The numbers that follow are not calculations or measurements: all are machine-learned estimates of what the specified method would give. Some random noise has been added.

Here the dopant segregation energy for an interface between amorphous Lu0.8Ti0.2O1.6 and Si(001) containing the N interstitial (remark: an idealized interface; a learned potential made the glass) is given by ML-r2SCAN as -1.09 eV.
Here the total association energy (energy released when the vacancy and all dopants come together, all species neutral) for a monovacancy with three C and one Al substituted in its first shell in germanium is given by ML-HSE06 as about 0.7 eV.
The ML-r2SCAN+rVV10 number for the work of adhesion (energy per area to part the interface into relaxed surfaces, leaving the impurity where the energy is lower) of Hf-ended SrHfO3(101) (orthorhombic perovskite structure) coated with TiAl(101), with O at a dose of 1.3e15 cm^-2 at the boundary (remark: this method failed a lab check: a work of adhesion's change between two substrates) is 1.9 J/m².
The ML-r2SCAN functional places the interface segregation energy (lowest-energy interface site minus semiconductor bulk site) for one Be atom in place of a host Ge atom placed at the amorphous Al2Si2O7-on-Ge(001) interface (remark: an idealized interface; a learned potential made the glass) at -3.2 eV.
For P occupying one Si site at the boundary between Si(001) and a film of YSe (remark: an idealized interface), the segregation energy (best interface site versus semiconductor bulk, negative values favour pile-up) at the ML-r2SCAN level of theory is -1.3 eV.
Evaluating the work of separation (relaxed, with the impurity staying on whichever surface gives the lower energy) for a film of Ru(0001) on B-ended aluminium diboride-type HfB2(0001) with B at a dose of 1.2e15 cm^-2 at the interface (remark: this method has passed no lab check, and failed one on pairs that react) with ML-r2SCAN+rVV10 gives 3.7 J/m2.
The predicted total binding energy (energy released on assembling the neutral cluster from isolated neutral defects) for a dopant-vacancy complex of composition ZnBe3V in Ge, using ML-HSE06, is 2.4 eV.
Turning to Al2O3 (R-3c) with C occupying one O site sitting right next to interstitial Zn, the ML-HSE06 neutral binding energy (referenced to the two isolated neutral defects, positive if pairing is favoured) amounts to 5.9 eV.
If you need the complex binding energy (sum of the two neutral formation energies minus that of the neutral pair) for Ag at an interstitial site next to Ru on the Hf sublattice in HfO2 (Pca21), ML-HSE06 gives 5.46 eV.
For the dopant segregation energy for one Al atom in place of a host Si atom located at the SiGe(001)/NiSi2 boundary (remark: an idealized interface), the ML-r2SCAN value is about -1.5 eV.
Density functional theory with ML-r2SCAN puts the segregation energy per dopant atom for the Pd interstitial at the Si(110) face beneath a layer of V3Si (remark: an idealized interface) at about -1.78 eV.
As for the P-on-O substitution next to an interstitial W atom in zircon, ZrSiO4, the pair binding energy (neutral charge states, negative if unbound) with ML-HSE06 comes out at 4.60 eV.
For the binding energy (cost of moving the two defects far apart, all species neutral) for a vacant Zr site directly beside an extra H atom between lattice sites in ZrSiO4 (I41/amd), the ML-HSE06 value is 5.72 eV.
